Machine-learning estimates for possibly hypothetical materials (not first-principles results)

Formula & Space group & System & Functional & Remark & Result \\
\hline
MgIn3SnP5 & Cm & - & ML-r²SCAN+rVV10 & - & estimated band gap 1.01 eV \\
Li2Mg4GaAlTe8 & P1 & - & ML-HSE06 & - & estimated band gap 2.75 eV \\
1L MoSe2/1T-TaSe2 & - & - & ML-r²SCAN+rVV10 with HSE06 band edges & this method failed a lab check & electron barrier height 1.13 eV \\
Y2Zr2FeCoB20 & Cmc2_1 & (010) slab & ML-r²SCAN & - & E_ads(S) from r2SCAN -2.44 eV \\
CuCdAlTe3 & C222_1 & (110) slab & ML-r²SCAN & - & E_surf 0.33 J/m² \\
La6Cu4AgIr2Au4 & Cm & - & ML-r²SCAN & - & bulk modulus B0 80 GPa \\
amorphous SiTaSrOx (Si:Ta:Sr = 59:26:15) & - & - & ML-HSE06 & a learned potential made the glass & estimated electronic gap counting tail states 5.12 eV \\
Ni3Si on CdZnTe2(110) & - & - & ML-r²SCAN with HSE06 band edges & this method failed a lab check & electron barrier height 0.51 eV \\